# Surrogate-model predictions for known or invented materials

## Pb2IrLa5 [#55], (111) slab
ML-RPBE results
vacuum work function: 2.81 eV

## Bi3Pt5Cu3 [#109]
ML-GGA-PBEsol results
heat of formation: -0.10 eV per atom

## amorphous Sb47Se38S15
ML-r²SCAN+rVV10 results
remark: a learned potential made the glass
density ρ: 5.08 g/cm3

## Ta2ErYO8 [#1]
ML-DD-r²SCANH with spin-orbit coupling results
remark: 4f levels left out
predicted VBM–CBM gap: 6.54 eV

## Bi2Ni(H2As2O7)2·2H2O [#2]
ML-r²SCAN+U+rVV10 and HSE06 results
static dielectric constant κ: 9.4

## amorphous Ga92Al8 oxynitride with 23% N
ML-r²SCAN results
remark: a learned potential made the glass
formation energy E_f: -1.92 eV per atom

## film of Pd(111) on TaN(110) (rock salt structure)
ML-r²SCAN+rVV10 results
remark: this method failed a lab check
W_sep: 4.41 J/m2

## InYb [#221]
ML-r²SCAN results
heat of formation: -0.61 eV per atom

## monolayer BiOCl on Bi(0001)
ML-r²SCAN+rVV10 with HSE06 band edges results
remark: this method failed a lab check
n-type barrier height: -0.16 eV

## melt-quenched amorphous Nb26N52H22 (1.668 g/cc)
ML-r²SCAN+rVV10 results
remark: a learned potential made the glass
ΔEf: -0.83 eV per atom

## AlAsSb (43.75% Sb)/ZnCdSe (62.5% Zn), (001) orientation, at the in-plane lattice constant of InP
ML-HSE06 + spin-orbit coupling results
remark: this method failed a lab check
VBM of AlAs0.5625Sb0.4375 relative to Zn0.625Cd0.375Se: 0.89 eV

## TiAl3(112) [I4/mmm] on a Bi2Te3(0001) [R-3m] substrate
ML-r²SCAN+rVV10 with HSE06 band edges results
remark: this method failed a lab check
n-type barrier height: -0.75 eV